ML-r2SCAN+rVV10 predicts that Sr19Th3Ta3As10 in Aea2 has an interband imaginary permittivity ε″ at 0.75 eV of 13.
ML-DFT-r2SCAN gives La4Ni3Pd in Pmm2 an interband imaginary permittivity ε″ at 0.75 eV of 26.
ML-DFT-r2SCAN predicts that As2 Eu1 O8 Sr2 in R-3m, rhombohedral has an interband imaginary permittivity ε″ at 0.75 eV of 0.45.
ML-DFT-r2SCAN gives Co1 Ga2 In1 Ir3 Ta2 in C2, monoclinic an interband imaginary permittivity ε″ at 0.75 eV of 18.
ML-DFT-r2SCAN predicts that intermetallic YCa2Ni2 in I4/mmm, tetragonal has an interband imaginary permittivity ε″ at 0.75 eV of 34.
ML-DFT-r2SCAN gives Cr12 Nb1 Ru4 Sn8 W3 Y4 in Pm, monoclinic an interband imaginary permittivity ε″ at 0.75 eV of 27.
ML-DFT-r2SCAN gives Eu1 Mg2 O12 Re2 Sr3 in P2/c, monoclinic an interband imaginary permittivity ε″ at 0.75 eV of 1.1.
ML-DFT-r2SCAN predicts that Ga2 Pt1 Si1 Y3 in Fmm2, orthorhombic has an interband imaginary permittivity ε″ at 0.75 eV of 35.
ML-DFT-r2SCAN gives intermetallic Sc2Mg3Rh4 in P-3m1, trigonal an interband imaginary permittivity ε″ at 0.75 eV of 48.
ML-DFT-r2SCAN gives intermetallic Ga2AgPt4Al in P4/mmm, tetragonal an interband imaginary permittivity ε″ at 0.75 eV of 24.
ML-DFT-r2SCAN predicts that LaPdAuGa2 in P4/nmm has an interband imaginary permittivity ε″ at 0.75 eV of 54.
ML-r2SCAN+rVV10 gives Ce3TaAs4 (cerium tantalum arsenide) in Pm-3m, cubic an interband imaginary permittivity ε″ at 0.75 eV of 22.
ML-DFT-r2SCAN predicts that intermetallic LaScCu2Ga2 in R3m, rhombohedral has an interband imaginary permittivity ε″ at 0.75 eV of 37.
ML-DFT-r2SCAN gives CoNiPtSi6 (cobalt nickel platinum silicide) in Imm2, orthorhombic an interband imaginary permittivity ε″ at 0.75 eV of 29.
ML-DFT-r2SCAN predicts that La5ScGe2 (lanthanum scandium germanide) in I4/mcm, tetragonal has an interband imaginary permittivity ε″ at 0.75 eV of 53.
ML-DFT-r2SCAN predicts that intermetallic ScCoPdZn in F-43m, cubic has an interband imaginary permittivity ε″ at 0.75 eV of 46.
ML-r2SCAN+rVV10 predicts that Mg5Hf3 in P4/mmm has an interband imaginary permittivity ε″ at 0.75 eV of 83.
ML-DFT-r2SCAN gives intermetallic Y2IrAu in Amm2, orthorhombic an interband imaginary permittivity ε″ at 0.75 eV of 42.
ML-DFT-r2SCAN gives intermetallic CaHfMgIr2 in I-4m2, tetragonal an interband imaginary permittivity ε″ at 0.75 eV of 30.
ML-DFT-r2SCAN gives intermetallic La4MoIr in P4/mmm, tetragonal an interband imaginary permittivity ε″ at 0.75 eV of 51.
ML-DFT-r2SCAN predicts that NiAgSb4 (nickel silver antimonide) in P21/c, monoclinic has an interband imaginary permittivity ε″ at 0.75 eV of 48.
ML-DFT-r2SCAN predicts that Hf8Zr4Al3Ru in P-6 has an interband imaginary permittivity ε″ at 0.75 eV of 57.
ML-DFT-r2SCAN predicts that BaZr3As4Pd8Pt in P-3m1 has an interband imaginary permittivity ε″ at 0.75 eV of 31.
ML-DFT-r2SCAN predicts that intermetallic CuAuZn3 in Cmcm, orthorhombic has an interband imaginary permittivity ε″ at 0.75 eV of 48.
ML-DFT-r2SCAN gives Hf4Mg3V2B18 (hafnium magnesium vanadium boride) in C2/m, monoclinic an interband imaginary permittivity ε″ at 0.75 eV of 32.
ML-DFT-r2SCAN predicts that intermetallic MgAg6 in P4/mmm, tetragonal has an interband imaginary permittivity ε″ at 0.75 eV of 23.
ML-DFT-r2SCAN gives intermetallic Ba3Au7Ga4 in C2/m, monoclinic an interband imaginary permittivity ε″ at 0.75 eV of 48.
ML-DFT-r2SCAN gives Y2Rh4InSb (yttrium rhodium indium antimonide) in P4/mmm, tetragonal an interband imaginary permittivity ε″ at 0.75 eV of 29.
ML-DFT-r2SCAN predicts that intermetallic Sr2GaNi3 in Pmm2, orthorhombic has an interband imaginary permittivity ε″ at 0.75 eV of 29.
ML-DFT-r2SCAN gives Cu5Bi4 in I4/mmm an interband imaginary permittivity ε″ at 0.75 eV of 56.
ML-DFT-r2SCAN predicts that Nb7 Ru21 Sb28 Zn1 Zr3 in Pmmm, orthorhombic has an interband imaginary permittivity ε″ at 0.75 eV of 25.
ML-DFT-r2SCAN gives intermetallic Y7W3Cr2 in I4/mmm, tetragonal an interband imaginary permittivity ε″ at 0.75 eV of 40.